Properties predicted by machine learning for known or invented materials (not simulated directly):

Task: estimate the ML-r²SCAN result for Mg4HfTa3N8 (R-3m).
Answer: imaginary dielectric function ε_2 (interband only) at 0.75 eV 1.33

Q: What does ML-r²SCAN give for ZrTiIr2 (Cmcm)?
A: The imaginary dielectric function ε_2 (interband only) at 0.75 eV is 31.7.

Q: What does ML-r²SCAN give for V3B2Sn (P-3m1)?
A: The imaginary dielectric function ε_2 (interband only) at 0.75 eV is 40.9.

Task: estimate the ML-r2SCAN+rVV10 result for Cs3U3BiSb2Te4 (P-6m2).
Answer: imaginary dielectric function ε_2 (interband only) at 0.75 eV 2.80